Surrogate-model predictions

Crystal	Symmetry	Case	Theory	Remark	Result
hexagonal La₂O₃	P-3m1	nearest-neighbor Re_La–Hᵢ pair	surrogate HSE06	shallow levels aren't counted	(3+/4+) defect level above the top of the valence band 1.68 eV
ZrSiO4	I41/amd	Se migration by the interstitial mechanism, zircon-type, charge +2	ML-HSE06	-	migration barrier 1.06 eV
molybdenite (MoS₂)	P6₃/mmc	nearest-neighbor Hf_Mo–K_Mo pair	ML-HSE06	shallow levels aren't counted	(0/+) defect level above the top of the valence band 0.04 eV
monoclinic HfZrO₄	Pc	nearest-neighbor Y_Hf–Fᵢ pair, ordered alloy	surrogate HSE06	shallow levels aren't counted	(0/+) defect level above the top of the valence band 0.69 eV
Si-I	-	nearest-neighbor Naᵢ–Oᵢ pair	estimated HSE06	-	E_bind (neutral pair from neutral constituents, energy released on pairing) 0.35 eV
cubic Y₂O₃	Ia-3	nearest-neighbor K_Y–Zr_Y pair	ML-predicted HSE06	-	E_bind ((K_Y–Zr_Y)[2+] from K_Y[+] + Zr_Y[+], energy released on pairing) 0.16 eV
cubic diamond (C)	-	nearest-neighbor Al_C–Oᵢ pair	ML-predicted HSE06	shallow levels aren't counted	(-/0) defect level above the top of the valence band 2.04 eV
monoclinic InGaZnO₄	P2/m	nearest-neighbor Be_Ga–Nᵢ pair, ordered alloy	ML-HSE06	-	E_bind ((Be_Ga–Nᵢ)[0] from Be_Ga[-] + Nᵢ[+], energy released on pairing) 1.3 eV
bixbyite In₂O₃	-	nearest-neighbor Ni_In–Oᵢ pair	ML-predicted HSE06	-	E_bind ((Ni_In–Oᵢ)[2+] from Ni_In[+] + Oᵢ[+], energy released on pairing) 0.62 eV
alpha-quartz SiO₂	-	nearest-neighbor Li_Si–Sn_Si pair	surrogate HSE06	-	E_bind (neutral pair from neutral constituents, energy released on pairing) 1.13 eV
YF3	Pnma	Cr migration by the interstitial mechanism, orthorhombic, charge +3	surrogate r2SCAN	-	migration barrier 1.81 eV
zinc-blende GaAs	F-43m	Fe on Ga's site next to N on As's site	ML-estimated HSE06	-	E_bind ((Fe_Ga–N_As)[-] from Fe_Ga[-] + N_As[0], energy released on pairing) 0.36 eV